| compound | method | remark | W_sep [J m⁻²] |
|---|---|---|---|
| TlAsS2(001) (P21/c) with a Hf(0001) (P63/mmc) overlayer | ML-r2SCAN+rVV10 | this method failed a lab check | 3.4 |
| CuInS2(101) (I-42d) with a Nb(110) (Im-3m) overlayer | ML-r2SCAN+rVV10 | this method failed a lab check | 2.9 |
| K2MgH4(001) (I4/mmm) with a ZrSi2(021) (Cmcm) overlayer | ML-r2SCAN+rVV10 | this method failed a lab check | 0.4 |
| Mg3Sb2(10-11) (P-3m1) with a MgTe(10-10) (P63mc) overlayer | ML-r2SCAN+rVV10 | this method failed a lab check | 0.5 |
| YScO3(001) (Pnma) with a GaGeTe(0001) (R-3m) overlayer | ML-r2SCAN+rVV10 | this method failed a lab check | 0.3 |
| Fm-3m CoSi2(111) on P-6m2 GaSe(0001) | ML-r2SCAN+rVV10 | this method failed a lab check | 0.3 |
| SrO(100) (Fm-3m) with a W5Si3(100) (I4/mcm) overlayer, lattice match 2 | ML-r2SCAN+rVV10 | this method failed a lab check | 1.4 |
| GaSe(0001) (P63/mmc) with a LaCd(110) (Pm-3m) overlayer | ML-r2SCAN+rVV10 | this method failed a lab check | 0.9 |
| MgO(100) (Fm-3m) with a BeO(10-10) (P63mc) overlayer | ML-r2SCAN+rVV10 | this method failed a lab check | 1.0 |
| Fd-3m SrPd2(100) on Cmc21 K2Se3(110) | ML-r2SCAN+rVV10 | this method failed a lab check | 1.6 |
| Ba2HfS4(001) (I4/mmm) with a ZrGeO4(001) (I41/a) overlayer | ML-r2SCAN+rVV10 | this method failed a lab check | 0.7 |
| MoS2(0001) (P63/mmc) with a TiAlN2(001) (P4/mmm) [rock salt (100)] overlayer | ML-r2SCAN+rVV10 | this method failed a lab check | 1.2 |
| GeAsSe(001) (Pnna) with a Zr3GeO8(101) (I-42m) overlayer | ML-r2SCAN+rVV10 | this method failed a lab check | 0.5 |
| Pm-3m Ti3AlN(100) on F-43m BAs(100), fit 2 | ML-r2SCAN+rVV10 | this method failed a lab check | 2.9 |
| Cu(111) (Fm-3m) with a SrTe(100) (Fm-3m) overlayer | ML-r2SCAN+rVV10 | this method failed a lab check | 1.2 |
| CdF2(110) (Fm-3m) with a NbGa3(001) (I4/mmm) overlayer | ML-r2SCAN+rVV10 | this method failed a lab check | 1.4 |